# Values estimated by a neural network for possibly hypothetical materials

With ML-r2SCAN shifted to the HSE06 gap with spin–orbit coupling, we obtain for Sn2O(CO3) in P212121 a birefringence at long wavelengths of 0.113.

With ML-r2SCAN+rVV10 shifted to the HSE06 gap, we obtain for Sr$_2$SnSb$_2$ in Cmc2$_1$ a birefringence at long wavelengths of 0.41.

Calculations on Fr$_2$NbI$_2$Br$_4$ in C2/m with ML-r2SCAN+rVV10 shifted to the HSE06 gap yield a birefringence at long wavelengths of 0.098.

With ML-r2SCAN+U shifted to the HSE06 gap, we obtain for Bi2Fe2Tl2O9 in Pbam a birefringence at long wavelengths of 0.032.

With ML-r2SCAN+U shifted to the HSE06 gap, we obtain for Mn$_3$Ni$_2$Sn(PO$_4$)$_6$ in P1 a birefringence at long wavelengths of 0.091.

With ML-r2SCAN shifted to the HSE06 gap, we obtain for Rb$_2$Mo(ClO$_3$)$_6$ in I4/m a birefringence at long wavelengths of 0.050.

With ML-r2SCAN shifted to the HSE06 gap, we obtain for Tb2CuB4O10 in P2_1/c a birefringence at long wavelengths of 0.052.

Calculations on C18H10N4 in C2/c with ML-r2SCAN+rVV10 shifted to the HSE06 gap yield a birefringence at long wavelengths of 0.55.

With ML-r2SCAN+rVV10 shifted to the HSE06 gap, we obtain for RbNaSn2P2 in P3m1 a birefringence at long wavelengths of 0.33.

Calculations on K4SiGeSe6 in P1 with ML-r2SCAN+rVV10 shifted to the HSE06 gap yield a birefringence at long wavelengths of 0.138.

Calculations on Cu$_2$Si$_2$S$_5$ in Cmc2$_1$ with ML-r2SCAN+rVV10 shifted to the HSE06 gap yield a birefringence at long wavelengths of 0.108.

With ML-r2SCAN+U shifted to the HSE06 gap, we obtain for MgFeH4 in P-4m2 a birefringence at long wavelengths of 0.119.

Calculations on AsH$_4$I in P4/nmm with ML-r2SCAN+rVV10 shifted to the HSE06 gap yield a birefringence at long wavelengths of 0.053.

Calculations on La$_2$Sc$_7$O$_{14}$ in P1 with ML-r2SCAN+rVV10 shifted to the HSE06 gap yield a birefringence at long wavelengths of 0.247.

With ML-r2SCAN+rVV10 shifted to the HSE06 gap, we obtain for K4Ca3In4SnCl24 in P-1 a birefringence at long wavelengths of 0.0166.

Calculations on Cs2Na2CeO4 in C2/m with ML-r2SCAN shifted to the HSE06 gap yield a birefringence at long wavelengths of 0.105.